These calculated values have been blurred a little, so none is exact

crystalline InGaZnO4, with Ga and Zn ordered in rows, lithium atom occupying a zinc site beside lithium at a zinc site; approximate HSE06; -1/-2 level, VBM-referenced 1.29 eV
3C-SiC, B substituting for C and a single Al atom replacing Si side by side; approximate HSE06; equilibrium binding energy at mid-gap 0.26 eV
diamond-cubic Ge in Fd-3m, complex of substitutional As on the Ge sublattice and substitutional Sn on the Ge sublattice; approximate HSE06; binding energy evaluated at the valence band's top 0.54 eV
ZrSiO4 in I41/amd, nearest-neighbor pair of Y in place of one Zr atom and F replacing an O atom; approximate HSE06 (remark: the host may rearrange around F_O–Y_Zr(-2); the host may rearrange around F_O(-1)); energy gain upon F_O(-1) + Y_Zr(-1) → F_O–Y_Zr(-2) -0.23 eV